Surrogate-model predictions

* P63/m Nb3S4(11-20)/Fm-3m Al(110): surrogate r²SCAN+rVV10 interface separation energy 0.97 J m⁻²
* F-43m AlSb(100)/I-42d CuInTe2(001): surrogate r²SCAN+rVV10 interface separation energy 1.92 J m⁻²
* P63/mcm Ta5N6(0001) on Im-3m Cs(100): surrogate r²SCAN+rVV10 interface separation energy 0.81 J m⁻²
* Cmcm VB(010) on Fm-3m TbAs(100): surrogate r²SCAN+rVV10 interface separation energy 3.13 J m⁻²
* P63/mmc PdTe(10-10)/Fm-3m NaBr(110): surrogate r²SCAN+rVV10 (remark: this method failed a lab check: work of separation) interface separation energy 0.33 J m⁻²
* Fm-3m LaBi(100)/I-42d CuGaSe2(110): surrogate r²SCAN+rVV10 (remark: this method failed a lab check: work of separation) interface separation energy 0.66 J m⁻²
* I222 Ag2BaSnS4(001) on Pm-3m Ca3BiN(100): surrogate r²SCAN+rVV10 interface separation energy 1.15 J m⁻²
* P63/mmc Zr(10-10) on Cmcm TiSi2(010): surrogate r²SCAN+rVV10 interface separation energy 4.46 J m⁻²
* P21/c Pd7Se2(100)/Fm-3m K2Pt(111): surrogate r²SCAN+rVV10 (remark: this method failed a lab check: work of separation) interface separation energy 1.2 J m⁻²
* Ca(111)/zabuyelite-type Li2CO3(001) interface: surrogate r²SCAN+rVV10 (remark: this method failed a lab check: a work of adhesion's change between two substrates) work of interfacial separation per unit area 0.49 J m⁻²
* P6/mmm ThIr5(11-21)/P63/mmc Co(10-11): surrogate r²SCAN+rVV10 interface separation energy 4.13 J m⁻²
* I-4 Ni3P(110) on P21/c As2Se3(010): surrogate r²SCAN+rVV10 (remark: this method failed a lab check: work of separation) interface separation energy 0.97 J m⁻²
* Fm-3m La(111)/Pm-3m TbMg(110): surrogate r²SCAN+rVV10 interface separation energy 1.5 J m⁻²
* Pm-3m YAg(111)/Pm-3m Cu3Au(100): surrogate r²SCAN+rVV10 interface separation energy 3.15 J m⁻²
* I-4 Ti3Ge(101)/Cmc21 Zn2PN3(100): surrogate r²SCAN+rVV10 (remark: this method failed a lab check: work of separation) interface separation energy 3.04 J m⁻²
* I4/mcm W5Si3(110) on Pm-3m Ti3InN(110): surrogate r²SCAN+rVV10 interface separation energy 4.31 J m⁻²
* C2/m Pt3Si(110)/P-31m Ta2N(11-2-1): surrogate r²SCAN+rVV10 interface separation energy 4.17 J m⁻²
* P63/mcm Hf5Al3N(0001)/R-3m SmSI(0001): surrogate r²SCAN+rVV10 (remark: this method failed a lab check: work of separation) interface separation energy 1 J m⁻²
* Fm-3m Ir(100) on P42/mcm AgTaF6(001): surrogate r²SCAN+rVV10 (remark: this method failed a lab check: work of separation) interface separation energy 1.08 J m⁻²
* Pmc21 AlGaN2(100) [wurtzite (11-20)]/P21/c Mg3P2O8(011): surrogate r²SCAN+rVV10 interface separation energy 1.01 J m⁻²
* P6/mmm MgB2(0001)/P42/mnm MgF2(101): surrogate r²SCAN+rVV10 (remark: this method failed a lab check: work of separation) interface separation energy 0.74 J m⁻²
* Fm-3m K2Pt(110)/Pm-3m BaSnO3(110): surrogate r²SCAN+rVV10 interface separation energy 1.31 J m⁻²
* F-43m BN(110) on C2/c LuNbO4(010): surrogate r²SCAN+rVV10 interface separation energy 1.72 J m⁻²
* R-3c GaF3(0001)/P63/mmc MoSe2(0001): surrogate r²SCAN+rVV10 interface separation energy 0.26 J m⁻²